Approximate values from a learned model for materials that may not exist

| compound | space group | case | functional | remark | result |
|---|---|---|---|---|---|
| Ta3In2Sb | Pbcm | (100) surface | ML-r2SCAN | - | adsorption energy of CO calculated with the r²SCAN functional -2.30 eV |
| Ga(010) on BeAl2O4(100) (olivine structure) | - | - | ML-r2SCAN+rVV10 with HSE06 band edges | - | Ec − EF at the interface 4.61 eV |
| Nb5B6(010) [Cmmm] with a Ba3SnO(110) [Pm-3m] overlayer | - | - | ML-r2SCAN+rVV10 | this method failed a lab check | interface separation energy 1.32 J m⁻² |
| lanthanum oxyfluoride (101) [P4/nmm]/hafnium disulfide (0001) [P-3m1] junction | - | - | ML-r2SCAN+rVV10 with HSE06 band edges | - | Ev(LaOF) - Ev(HfS2) 0.12 eV |